Ca2Al2Sn2Te (P63/mmc) by ML-DFT (r2SCAN) => incompressibility 45.8 GPa
HgTe₃Pt₂O₃ (Cc, #9) by ML-r2SCAN+rVV10 => incompressibility 64 GPa
C₁₂H₁₄CaN₈ (P2₁/c, #14) by ML-r2SCAN+rVV10 => incompressibility 16.5 GPa
RbSn (P-3) by ML-DFT (r2SCAN) => incompressibility 11.3 GPa
ZrPd₂B₆ (R3̄m, #166) by ML-DFT (r2SCAN) => incompressibility 221 GPa
Y₂PdSi₂ (P4/mbm, #127) by ML-DFT (r2SCAN) => incompressibility 104 GPa
La3AgO5 (P3m1) by ML-DFT (r2SCAN) => incompressibility 106 GPa
La6Ta12AlAg5Ru9 (I4/mmm) by ML-DFT (r2SCAN) => incompressibility 112 GPa